ML-r2SCAN+rVV10 gives Tb3SbTe6 (R-3m, rhombohedral) an average lattice thermal conductivity κ_L at 300 K without isotope scattering (Boltzmann transport equation, r2SCAN) of 1.81 W m-1 K-1. ML-r2SCAN gives MgZn3Se4 (P-43m) an average lattice thermal conductivity κ_L at 300 K without isotope scattering (Boltzmann transport equation, r2SCAN) of 13.7 W m-1 K-1. ML-r2SCAN predicts that Cs6Rb2HfSnO8 (P1, triclinic) (at 300 K) has a lattice thermal conductivity κ_l in the absence of isotopic disorder of 0.49 W m-1 K-1. ML-r2SCAN+rVV10 gives UOBr3 (uranium oxide tribromide) (P4_2/mnm, tetragonal) (at 300 K) a lattice thermal conductivity κ_l in the absence of isotopic disorder of 1.77 W m-1 K-1. ML-r2SCAN+rVV10 gives Hg2BeTe2S (Cmc21) an average lattice thermal conductivity κ_L at 300 K without isotope scattering (Boltzmann transport equation, r2SCAN) of 0.66 W m-1 K-1. ML-r2SCAN gives C16H12BrClO2S (P-1, triclinic) (at 300 K) a lattice thermal conductivity κ_l in the absence of isotopic disorder of 1.30 W m-1 K-1. ML-r2SCAN+U gives WMoO6 (P-1) (at 300 K) a lattice thermal conductivity κ_l in the absence of isotopic disorder of 6.2 W m-1 K-1. ML-r2SCAN+rVV10 gives TlBO2 (thallium(I) metaborate) (P4_1, tetragonal) (at 300 K) a lattice thermal conductivity κ_l in the absence of isotopic disorder of 0.84 W m-1 K-1. ML-r2SCAN gives FeTaO4 (iron orthotantalate) (P-1, triclinic) (temperature: 300) an average lattice thermal conductivity κ_L at 300 K without isotope scattering (Boltzmann transport equation, r2SCAN) of 6.5 W m-1 K-1. ML-r2SCAN+D4 gives HfCu3Te4AsI2 (P3m1) an average lattice thermal conductivity κ_L at 300 K without isotope scattering (Boltzmann transport equation, r2SCAN) of 1.42 W m-1 K-1. ML-r2SCAN gives ScAl2Ga3Fe2O12 (Cc, monoclinic) an average lattice thermal conductivity κ_L at 300 K without isotope scattering (Boltzmann transport equation, r2SCAN) of 12.3 W m-1 K-1. ML-r2SCAN predicts that Ba3Ti2O7 (barium titanium oxide) (Fm-3m, cubic) has an average lattice thermal conductivity κ_L at 300 K without isotope scattering (Boltzmann transport equation, r2SCAN) of 3.9 W m-1 K-1.